Rough figures, taken from calculations and perturbed at random

approximate HSE06 run on α-Ge, single Li interstitial directly beside a single Ge vacancy (remark: the atom fills the vacancy) finished: charge transition level (-1/-2) below the conduction band minimum = -0.26 eV